Estimates, from a fitted model

Columns: ML-estimated volume per atom [Å³]; ML-estimated formation enthalpy [eV/atom]; ML-estimated bulk modulus [gigapascals]
DyNaSb<sub>2</sub> = 27, -0.85, 43.5
NaCoAu<sub>3</sub>C<sub>6</sub>N<sub>6</sub> = 17.9, 0.28, 19.7
GeYZn = 20, -0.72, 80
CrH<sub>9</sub>N<sub>3</sub>F<sub>3</sub> = 8.6, -1.01, 25.4
BaY6Si3Au6O24F2 = 13.3, -2.50, 140
Rb<sub>7</sub>La<sub>4</sub>Pd<sub>45</sub> = 18.5, -0.23, 115
K<sub>2</sub>AuIn = 36, -0.26, 17.0
Cd<sub>2</sub>Bi<sub>2</sub>O<sub>5</sub> = 15.8, -1.24, 63
Cs<sub>3.2</sub>Ag<sub>0.8</sub>HgSe<sub>4</sub>HO<sub>0.5</sub> = 32, -0.85, 18.1
SmMoFO<sub>4</sub> = 14.8, -2.97, 81
H<sub>4</sub>CI<sub>2</sub>N<sub>2</sub>O<sub>4</sub>F<sub>2</sub> = 14.3, -0.61, 13.1
CsH<sub>2</sub>C<sub>4</sub>N<sub>11</sub>O<sub>2</sub> = 12.7, 0.11, 15.6
OIr = 11.2, -0.42, 285
FeLu<sub>3</sub>O<sub>6</sub> (R-3) = 12.8, -3.32, 166
CsGa<sub>0.9</sub>Al<sub>0.1</sub>I<sub>4</sub> = 46, -1.06, 9.9
Ho<sub>3</sub>Cu<sub>4</sub>Pd<sub>4</sub> = 16.8, -0.62, 117
C<sub>9</sub>H<sub>2</sub>F<sub>2</sub>N<sub>2</sub>Mo<sub>2</sub> = 11.5, -0.25, 35.1
CaS3H7C2NO8 (P-1) = 11.3, -1.10, 21.1
Cr<sub>4</sub>HF<sub>6</sub> = 11.5, -2.18, 61
VH<sub>6</sub>CPO<sub>5</sub>F = 9.3, -1.43, 31.0
Tm2PFeO6 = 11.7, -3.09, 151
SiGePt = 16.4, -0.41, 150
Cu<sub>0.881</sub>Ga<sub>4.9896</sub>In<sub>0.5544</sub>Se<sub>7.575</sub> = 24, -0.69, 43.8
NaPr2PN6 = 13.1, -0.96, 111
Na<sub>3</sub>Ta<sub>3</sub>Ge<sub>2</sub>O<sub>13</sub> = 12.8, -2.59, 101
La2Ag2Ge3O10 (C2) = 14.3, -2.19, 100
InRe<sub>4</sub>C<sub>14</sub>F<sub>3</sub>O<sub>14</sub> = 16.9, -0.82, 18.7
MnPbO<sub>3</sub> = 12.1, -1.62, 91
CaNi<sub>2</sub>Se = 17.0, -0.78, 82
YGe<sub>3</sub> (P6<sub>3</sub>/mmc) = 19.8, -0.53, 77
Er2Ti4WO14 = 11.5, -3.28, 179
Rb<sub>2</sub>Hg<sub>3</sub>C<sub>8</sub>N<sub>8</sub>O<sub>8</sub> = 16.1, -0.46, 17.0